Surrogate-model predictions

Crystal	Functional	Remark	Work of separation [J/m²]
P213 RhSi(111) on Fm-3m Li2O(111)	ML-estimated r2SCAN+rVV10	this method failed a lab check: work of separation	1.3
Ti5Se4(100) (I4/m)/LaRu2(111) (Fd-3m)	ML-estimated r2SCAN+rVV10	-	1.6
Ti2AlN(0001) (P63/mmc)/Hf5Al3N(0001) (P63/mcm)	ML-estimated r2SCAN+rVV10	-	4.3
Pm-3m TlBr(110) on R-3m KErTe2(10-14)	ML-estimated r2SCAN+rVV10	-	0.4
Te(10-10) (P3121)/ZrSiO4(100) (I41/amd)	ML-estimated r2SCAN+rVV10	-	0.3
Pm-3m ThRh3(100) on Cmcm AgCuS(010)	ML-estimated r2SCAN+rVV10	this method failed a lab check: work of separation	3.3
YTaO4(001) (P2/c)/CaMoO4(001) (I41/a)	ML-estimated r2SCAN+rVV10	-	1.7
Nb(110) on SiO2(100) (rutile structure)	ML-estimated r2SCAN+rVV10	this method failed a lab check: a work of adhesion's change between two substrates	1.3
Fm-3m Yb(100) on I4/mmm CaO2(001)	ML-estimated r2SCAN+rVV10	this method failed a lab check: work of separation	7.5
TaN(11-20) (P-62m)/TiAlN2(110) (P4/mmm) [rock salt (100)]	ML-estimated r2SCAN+rVV10	-	3.5
Na(110) (Im-3m)/La2O2Te(103) (I4/mmm)	ML-estimated r2SCAN+rVV10	this method failed a lab check: work of separation	0.5
PtSe2(0001) (P-3m1)/KLuS2(10-14) (R-3m)	ML-estimated r2SCAN+rVV10	this method failed a lab check: work of separation	0.4